Values estimated by a neural network (not calculations):

1. La4Gd2Si2GeTe3O12(110) slab (C2/c), from the bulk band edges: ML-HSE06 hybrid DFT ionization potential 5.0 eV